Predictions of a model fitted to DFT for materials that may not exist.

an ML model of a dielectric-dependent hybrid + spin-orbit coupling run on β-AlGaO3/β-Al1.5In0.5O3 on β-Ga2O3(010) (remark: this method failed a lab check) finished: VBM of the first layer relative to the second layer = 0.24 eV
ML-r2SCAN+rVV10 run on Y4Bi2AsTe (space group P2/m, no. 10) finished: bulk elastic modulus = 67 GPa